Properties predicted by machine learning for known or invented materials.

ML-r2SCAN with hybrid band edges run on amorphous Hf0.6Nd0.4O1.8 on InGaP2 (remark: a learned potential made the glass; this method failed a lab check; 4f levels left out) finished: conduction band offset ΔE_c (positive if lower in InGaP2) = 1.95 eV
ML-r2SCAN+rVV10 run on Bi2Sc4SbTe in P2/m finished: Drude plasma frequency = 3.50 eV